# Neural-network predictions for materials that may not exist (not calculations)

Th2TiPt4Sb4 (space group I-42m) was studied in ML-r2SCAN meta-GGA, where its strongest infrared line's intensity equals 454 km/mol.
Within ML-r2SCAN and HSE06, α-Cu2As2O7 is found to have a strongest infrared line's intensity of 1448 km/mol.